Approximate values from a learned model.

Within ML-r²SCAN, Li2Cd10Ag3Bi5S20 [P1] is found to have a hole polaron effective mass of 2.04 mₑ.